Surrogate-model predictions

Within ML-HSE06, the Ag–Re complex (Ag_Zr–Re_Zr) in monoclinic zirconium oxide (remark: shallow levels aren't counted) is found to have a transition level below conduction band (+1/0) of 3.89 eV.

Within surrogate HSE06, the Ta–Li complex (Ta_Ga–Liᵢ) in beta-gallia (remark: shallow levels aren't counted) is found to have a transition level below conduction band (+3/+2) of 1.21 eV.

Within ML-estimated HSE06, the Sr–Li complex (Sr_La–Liᵢ) in A-type lanthanum(III) oxide (remark: shallow levels aren't counted) is found to have a transition level below conduction band (0/-2) of 0.14 eV.

Within surrogate HSE06, the Bi–Sc complex (Bi_Si–Sc_Si) in 4H-silicon carbide in P6₃mc (remark: shallow levels aren't counted) is found to have a transition level below conduction band (0/-2) of 0.37 eV.

The Cu–Cu complex (Cuᵢ–Cuᵢ) in sapphire (aluminium oxide) was studied in estimated HSE06 (remark: shallow levels aren't counted), where its transition level below conduction band (+5/+4) equals 7.89 eV.

B on Ti's site next to Nb on Ti's site in rutile TiO2 in P42/mnm was studied in estimated HSE06 (remark: shallow levels aren't counted), where its transition level below conduction band (+2/+1) equals 3 eV.

Within ML-estimated HSE06, Be on Hf's site next to Mg on Hf's site in monoclinic HfO2 in P21/c (remark: shallow levels aren't counted) is found to have a transition level below conduction band (-1/-2) of 4.1 eV.

Within ML-HSE06, the Ca–Ge complex (Ca_Ga–Ge_Ga) in GaN (gallium(III) nitride) (remark: shallow levels aren't counted) is found to have a transition level below conduction band (+1/0) of 3.02 eV.

Within ML-predicted HSE06, the Al–O complex (Al_C–Oᵢ) in cubic diamond (carbon) (remark: shallow levels aren't counted) is found to have a transition level below conduction band (+1/0) of 4.05 eV.